A fitted model's guesses for real and hypothetical materials (not first-principles results).

Compound  Symmetry  Theory  Bulk modulus [GPa]
La2O2Se  P-3m1, trigonal  ML-r2SCAN  97
ZrTeO5  P2_1, monoclinic  ML-r2SCAN  129
Al3CuTi2  P6_3/mmc, hexagonal  ML-r2SCAN  128
W8Li8K7CsO32  Cc, monoclinic  ML-r2SCAN  27.3
Hf7CaO15  P-1, triclinic  ML-r2SCAN  183
Ag2GaBO4  Pc  ML-r2SCAN+rVV10  147
Sr2Pd3Zr  P-3m1, trigonal  ML-r2SCAN  67
Mg2TiO5  I4/mmm  ML-r2SCAN  135
TaRuO5  P2/m, monoclinic  ML-r2SCAN  186
Ni2V3Ta  Fmm2, orthorhombic  ML-r2SCAN  208
Hf2InSbS2  R-3m, rhombohedral  ML-r2SCAN  62
Ta4Sn2N3  P-6m2, hexagonal  ML-r2SCAN  188